Estimates for ideal, clean interfaces

Task: estimate the ML-predicted r2SCAN+rVV10 result for a film of In(101) [I4/mmm] on MgB4(001) [Pnma] (remark: this method failed a lab check: work of separation).
Answer: work of separation (WoS) 1.5 J/m^2